Estimates, from a fitted model

ML-estimated melting point [K]
LuBr3 | 1227
Cs4HgCl6 | 738
CaCs2I8Pd | 675